Properties predicted by machine learning for materials that may not exist.

With ML-r2SCAN+U, we obtain for CaLaMn2GaSiO9 (P1) (remark: without LO-TO splitting) an ω$_{max}$(Γ) of 870 cm⁻¹.

Calculations on CuNiSnO$_4$ (Imma) with ML-r2SCAN+U (remark: without LO-TO splitting) yield an ω$_{max}$(Γ) of 643 cm⁻¹.

Calculations on NaCrTe$_2$ (P6$_3$/mmc) with ML-r2SCAN+rVV10 (remark: without LO-TO splitting) yield an ω$_{max}$(Γ) of 242 cm⁻¹.

Calculations on MgGe4Te5 (I4) with ML-r2SCAN+rVV10 (remark: without LO-TO splitting) yield an ω$_{max}$(Γ) of 199 cm⁻¹.

With ML-DFT (r2SCAN), we obtain for KHo$_3$Ga$_2$GeS$_{10}$ (Cmc2$_1$) (remark: without LO-TO splitting) an ω$_{max}$(Γ) of 431 cm⁻¹.

Calculations on Ba$_2$InFe$_{15}$Te$_7$O$_{47}$ (Cm) with ML-r2SCAN+U (remark: without LO-TO splitting) yield an ω$_{max}$(Γ) of 769 cm⁻¹.

With ML-DFT (r2SCAN), we obtain for Mn$_8$Sb$_{16}$O$_{33}$ (P1) (remark: without LO-TO splitting) an ω$_{max}$(Γ) of 727 cm⁻¹.

Calculations on CoAl$_2$Si (Cmc2$_1$) with ML-DFT (r2SCAN) (remark: without LO-TO splitting) yield an ω$_{max}$(Γ) of 447 cm⁻¹.

With ML-r2SCANh, we obtain for RaNi$_2$O$_3$ (Fm$\bar{3}$m) (remark: without LO-TO splitting) an ω$_{max}$(Γ) of 602 cm⁻¹.

With ML-r2SCAN+rVV10, we obtain for ordered Na$_{0.5}$Li$_{0.5}$Mg$_2$Ga$_{0.5}$Al$_{0.5}$Te$_4$ (P$\bar{4}$2m) (remark: without LO-TO splitting) an ω$_{max}$(Γ) of 345 cm⁻¹.

Calculations on MnC4O6 (#136) with ML-DFT (r2SCAN) (remark: without LO-TO splitting) yield an ω$_{max}$(Γ) of 2023 cm⁻¹.

Calculations on SrScAsS (R3m) with ML-r2SCAN+rVV10 (remark: without LO-TO splitting) yield an ω$_{max}$(Γ) of 285 cm⁻¹.